A fitted model's guesses (not calculations)

At the ML-r2SCAN with HSE06 band edges level, the interface between YSb and c-BN(001) (remark: this method failed a lab check) shows an electron barrier of 3.61 eV.
At the ML-r2SCAN with HSE06 band edges level, Ti3Ir on ZnO(0001) (remark: this method failed a lab check) shows an electron barrier of -0.60 eV.
At the ML-r2SCAN with HSE06 band edges level, the interface between Ca3Au and SiGe(110) (remark: this method failed a lab check) shows an electron barrier of 0.65 eV.
At the ML-r2SCAN with HSE06 band edges level, VSb2 on Ga2AsP(001) (remark: this method failed a lab check) shows an electron barrier of 1.19 eV.